Machine-learning estimates, not calculations

estimated DFT-HSE06 run on monoclinic Ga2O3, Sr-Ta pair (Sr_Ga–Ta_Ga) finished: pair binding energy (Sr_Ga^× + Ta_Ga^•• ⇌ (Sr_Ga–Ta_Ga)^••, energy cost of separating the pair) = 0.41 eV